## Zr$_{0.62}$Ta$_{0.25}$Al$_{0.13}$O$_{2.06}$ glass
ML-r²SCAN results
remark: a learned potential made the glass
dielectric constant κ (static): 20.7

## Sn$_{0.53}$Zn$_{0.28}$In$_{0.19}$O$_{1.625}$ glass
ML-r²SCAN results
remark: a learned potential made the glass
dielectric constant κ (static): 15.0

## amorphous Ta74Pb13Ge10Ti3 oxide
ML-r²SCAN results
remark: a learned potential made the glass
dielectric constant κ (static): 18.3

## amorphous B36C64 at 2.631 g/cm³
ML-r²SCAN results
remark: a learned potential made the glass
dielectric constant κ (static): 15.4

## amorphous Si68H32 at 2.146 g/cm³
ML-r²SCAN results
remark: a learned potential made the glass
dielectric constant κ (static): 12.9

## Si$_{0.94}$Te$_{0.06}$O$_{2}$ glass
ML-r²SCAN results
remark: a learned potential made the glass
dielectric constant κ (static): 4.07

## Si$_{0.67}$Ti$_{0.15}$Nb$_{0.12}$Hf$_{0.06}$O$_{2.06}$ glass
ML-r²SCAN results
remark: a learned potential made the glass
dielectric constant κ (static): 6.47

## La$_{0.47}$Si$_{0.43}$Zr$_{0.1}$O$_{1.765}$ glass
ML-r²SCAN results
remark: a learned potential made the glass
dielectric constant κ (static): 15.3

## Mg$_{0.86}$La$_{0.14}$O$_{1.07}$ glass
ML-r²SCAN results
remark: a learned potential made the glass
dielectric constant κ (static): 13.0

## Hf$_{0.81}$Zr$_{0.13}$La$_{0.06}$O$_{x}$N$_{y}$ glass (N/(N+O) = 0.41)
ML-r²SCAN results
remark: a learned potential made the glass
dielectric constant κ (static): 24.9

## Si$_{0.56}$Ti$_{0.44}$O$_{2}$ glass
ML-r²SCAN results
remark: a learned potential made the glass
dielectric constant κ (static): 8.2

## amorphous Sb67Ge3S30
ML-r²SCAN results
remark: a learned potential made the glass
dielectric constant κ (static): 36.0

## B$_{0.62}$Zn$_{0.38}$O$_{1.31}$ glass
ML-r²SCAN results
remark: a learned potential made the glass
dielectric constant κ (static): 7.05

## amorphous Hf80Lu13Ta7 oxide
ML-r²SCAN results
remark: a learned potential made the glass
dielectric constant κ (static): 18.7

## Hf$_{0.94}$Zr$_{0.06}$O$_{x}$N$_{y}$ glass (N/(N+O) = 0.5)
ML-r²SCAN results
remark: a learned potential made the glass
dielectric constant κ (static): 25.5

## amorphous S36Zn36Se28
ML-r²SCAN results
remark: a learned potential made the glass
dielectric constant κ (static): 10.7

## Ta$_{0.55}$Nb$_{0.33}$Al$_{0.12}$O$_{2.38}$ glass
ML-r²SCAN results
remark: a learned potential made the glass
dielectric constant κ (static): 17.8

## Al$_{0.3}$Zn$_{0.28}$Sn$_{0.26}$In$_{0.16}$O$_{1.49}$ glass
ML-r²SCAN results
remark: a learned potential made the glass
dielectric constant κ (static): 12.9

## Al$_{33}$Ge$_{9}$Sb$_{58}$ glass
ML-r²SCAN results
remark: a learned potential made the glass
dielectric constant κ (static): 20.2

## Hf$_{0.49}$Al$_{0.33}$Si$_{0.18}$O$_{1.835}$ glass
ML-r²SCAN results
remark: a learned potential made the glass
dielectric constant κ (static): 12.3

## As$_{33}$Ge$_{23}$S$_{16}$Se$_{28}$ glass
ML-r²SCAN results
remark: a learned potential made the glass
dielectric constant κ (static): 11.4

## P$_{0.85}$B$_{0.15}$O$_{x}$N$_{y}$ glass (N/(N+O) = 0.4)
ML-r²SCAN results
remark: a learned potential made the glass
dielectric constant κ (static): 5.74

## amorphous In40Li39Ga21 oxide
ML-r²SCAN results
remark: a learned potential made the glass
dielectric constant κ (static): 12.8

## Si$_{0.73}$P$_{0.21}$La$_{0.06}$O$_{2.075}$ glass
ML-r²SCAN results
remark: a learned potential made the glass
dielectric constant κ (static): 4.73